Machine-learning estimates, not calculations

crystal	functional	remark	work of separation [J/m2]
cubic SiC₂N₄(110)/tetragonal ZnGeP₂(110)	ML-predicted r2SCAN+rVV10	-	0.41
tetragonal WSi₂(110)/orthorhombic Na₂PtO₂(001)	ML-predicted r2SCAN+rVV10	this method failed a lab check: work of separation	0.87
rutile-structured GeO₂(101) with a La(001) overlayer	ML-predicted r2SCAN+rVV10	this method failed a lab check: a work of adhesion's change between two substrates	3.83
hexagonal Hf(0001)/orthorhombic Nb₂B₃(111)	ML-predicted r2SCAN+rVV10	-	4.19
Pm-3n Nb3Ge(100) on Fm-3m RbI(100)	ML-predicted r2SCAN+rVV10	this method failed a lab check: work of separation	0.82
α-Ti₃SiC₂(0001)/rutile IrO₂(101)	ML-predicted r2SCAN+rVV10	-	6.31
fcc Ag(110)/hexagonal WC(101̄0)	ML-predicted r2SCAN+rVV10	-	2.24
Sn-terminated SrSnO₃(010) with a Fe(110) overlayer	ML-predicted r2SCAN+rVV10	this method failed a lab check: a work of adhesion's change between two substrates	2.54
monoclinic ZrTe₃(001)/rock-salt TbAs(100)	ML-predicted r2SCAN+rVV10	-	0.52
α-Ti₃AlC₂(0001)/cubic HoTl(110)	ML-predicted r2SCAN+rVV10	-	3.1
tetragonal Zr₃Te(100)/orthorhombic SrNbO₃(010)	ML-predicted r2SCAN+rVV10	-	2.66
monoclinic Sr₂B₂O₅(001)/monoclinic BiVO₄(010)	ML-predicted r2SCAN+rVV10	-	0.9